| Compound | Space group | Case | Theory | Remark | Result |
|---|---|---|---|---|---|
| Mo₂₀FSi₄₂ | P2, #3 | - | ML-DFT (r2SCAN) | - | shear modulus 164 GPa |
| Ra₂SnS₄ | Pmn2₁, #31 | - | ML-DFT (r2SCAN) | - | mean lattice thermal conductivity with one isotope of each element at 300 K by the Boltzmann equation in r2SCAN 0.5 W/(m K) |
| Cs₂Ag₃Hg₂Br₄Cl₆ | Pmma, #51 | - | ML-r2SCAN+rVV10 | - | bulk modulus 25 GPa |
| Cr₂Re₃Tc₃Ge₈ | P1, #1 | - | ML-DFT (r2SCAN) | - | shear modulus 88 GPa |
| NbCo3 | Pmmn | (100) surface | ML-DFT (r2SCAN) | - | work function 4.7 eV |
| amorphous Si₀.₆₉Zr₀.₃₁O₁.₂₆₃N₀.₄₉₁ | - | - | ML-r2SCAN+rVV10 | a learned potential made the glass | formation energy -2.6 eV/atom |
| junction between In₀.₄₃₇₅Al₀.₅₆₂₅As₀.₈₇₅Sb₀.₁₂₅ and In₀.₅Al₀.₃₁₂₅Ga₀.₁₈₇₅As, pseudomorphic on InP(001) | - | - | ML-HSE06+SOC | this method failed a lab check | electron barrier from the first layer into the second -0.3 eV |
| K₃NaAs₂O₆F₂(0001) slab | P-3m1, #164 | from the bulk band edges | ML-DFT (r2SCAN) | - | ionization energy 5.9 eV |